Task: estimate the ML-r2SCAN meta-GGA result for a crystalline Ti3Hf electrode on amorphous HfO2, interfacial oxygen 2 nm⁻² (remark: a learned potential made the glass).
Answer: unrelaxed work of separation 4.20 J/m²

Q: What does ML-r2SCAN meta-GGA give for a Mo electrode on amorphous ZrO2, interfacial oxygen 2 nm⁻² (remark: a learned potential made the glass)?
A: The unrelaxed work of separation is 2.94 J/m².

Task: estimate the ML-r2SCAN meta-GGA result for a crystalline NbPtC2 electrode on amorphous HfO2, interfacial oxygen 4.5 nm⁻² (remark: a learned potential made the glass).
Answer: unrelaxed work of separation 2.96 J/m²

Task: estimate the ML-r2SCAN meta-GGA result for an IrNb electrode on amorphous ZrO2 (remark: a learned potential made the glass).
Answer: unrelaxed work of separation 3.49 J/m²

Task: estimate the ML-r2SCAN meta-GGA result for a crystalline NbPt electrode on amorphous HfSiO4, interfacial oxygen 2 nm⁻² (remark: a learned potential made the glass).
Answer: unrelaxed work of separation 2.16 J/m²

Task: estimate the ML-r2SCAN meta-GGA result for a Ru3Pd electrode on amorphous Al2O3 (remark: a learned potential made the glass).
Answer: unrelaxed work of separation 1.29 J/m²

Q: What does ML-r2SCAN meta-GGA give for a HfMo electrode on amorphous Al2O3 (remark: a learned potential made the glass)?
A: The unrelaxed work of separation is 3.45 J/m².

Q: What does ML-r2SCAN meta-GGA give for a Sr3Y electrode on amorphous SiO2 (remark: a learned potential made the glass)?
A: The unrelaxed work of separation is 3.30 J/m².